Predictions of a model fitted to DFT (not calculations)

Q: What does ML-r2SCAN+rVV10 give for double-layer Mn(OH)₂ (remark: this method failed a lab check)?
A: The work of separation is 0.568 J/m².

Task: estimate the ML-r2SCAN+rVV10 result for BL CdIn₂S₄ (SG #160) (remark: this method failed a lab check).
Answer: work of separation 0.435 J/m²